Estimated by a model fitted to DFT

At the surrogate HSE06 level, silicon-site arsenic neighboring silicon-site magnesium (AsSi–MgSi) in 4H-silicon carbide shows a binding energy (positive if they attract) (As_Si(+1) + Mg_Si(-2) → As_Si–Mg_Si(-1)) of 0.9 eV.